These calculated values have been blurred a little, so none is exact

formula, symmetry, case, functional, result
monoclinic HfO2, -, Ti–Mg complex (TiHf–MgHf), approximate hybrid DFT (HSE06), E_bind (isolated defects minus complex) for (Mg(Hf)–Ti(Hf))[0] formed from Mg(Hf)[0] + Ti(Hf)[0] 0.61 eV
4H-SiC, No. 186, P–B complex (PC–BC), approximate hybrid DFT (HSE06), E_bind (isolated defects minus complex) for (B(C)–P(C))[+] formed from B(C)[0] + P(C)[+] 0.51 eV